Properties predicted by machine learning:

Calculations on Ag2Ge2RuS5 (P2_1/c) with an ML model of an optimally tuned hybrid with spin-orbit coupling yield a predicted energy band gap of 1.7 eV. Calculations on NiS2O7 (C2) with ML-HSE06 yield a predicted energy band gap of 5.4 eV. Calculations on VCuIn30O32 (P4/mmm) with ML-HSE06 yield a predicted energy band gap of 0.7 eV. Calculations on BaNaPO4 (P6_1) with ML-HSE06 yield a predicted energy band gap of 6.5 eV.